Properties predicted by machine learning for materials that may not exist (not first-principles results).

Compound	Space group	Case	Method	Remark	Result
KNbCl$_6$	C2/c	-	ML-r2SCAN+rVV10	-	static relative permittivity 9
glassy Hf$_{0.66}$Al$_{0.2}$Ba$_{0.14}$O$_{1.09}$N$_{0.45}$	-	-	ML-r2SCAN+rVV10	a learned potential made the glass	gravimetric density 7.9 g cm⁻³
Cs$_3$K$_4$Ag$_2$P$_3$	Cc	H interstitial defect	an ML model of the study of a defect (r2SCAN+rVV10, against HSE06's band edges)	further charges may be stable	defect formation energy at mid-gap under the most favorable growth conditions 0.9 eV
Zn$_{13}$Se$_2$	P$\bar{1}$	(001) surface	ML-r²SCAN	-	r²SCAN adsorption energy of H 0.3 eV
Ba2AgF6	P21/c	-	ML-r2SCAN+U	-	ΔE$_f$ -3.2 eV per atom
HoCuGe	P6$_3$mc	(10$\bar{1}$1) surface	ML-GGA-PBEsol	-	surface energy γ 1.6 J/m^2
LiCaI$_3$	P2$_1$/m	-	ML-r2SCAN+rVV10	-	predicted energy gap 4.2 eV
interface of LaScO$_3$ with K$_x$Na$_{1-x}$SbO$_3$ (x = 0.5), coherently strained to (001)-oriented SrTiO$_3$	-	-	an ML model of a dielectric-dependent hybrid with spin–orbit coupling	this method failed a lab check	CBM of the second layer relative to the first layer -4.0 eV
AuLi$_{11}$Si$_{12}$Se$_{36}$	C2	-	ML-r2SCAN+rVV10	-	compression modulus 25 GPa
interface of Al$_x$Ga$_{1-x}$P (x = 0.5625) with In$_x$Al$_{1-x}$P (x = 0.375), coherently strained to (001)-oriented GaAs	-	-	ML-HSE06 with spin–orbit coupling	this method failed a lab check	CBM of the second layer relative to the first layer 0.1 eV
a-Sm$_{0.6}$La$_{0.4}$O$_{1.5}$ deposited on 4H-SiC	-	-	ML-r2SCAN with hybrid band edges	a learned potential made the glass; this method failed a lab check; 4f levels left out	CBM of the insulator relative to the semiconductor -0.2 eV
SrPdGa$_2$	R$\bar{3}$m	-	ML-LDA	-	compression modulus 67 GPa